* monoclinic La6Ir3ScSe2 (space group C2/m, no. 12): ML-r2SCAN+rVV10 plasma frequency 2.31 eV
* monoclinic Ca2LaPd4Al2 (space group C2/m, no. 12): ML-r2SCAN plasma frequency 3.96 eV